Machine-learning estimates, not calculations

[ML-r²SCAN+rVV10] tetragonal Ba2CaWO6(101) covered by orthorhombic ScAlN2(100) [wurtzite (11-20)]: work per unit area to separate the interface into two free surfaces = 1.9 J m⁻²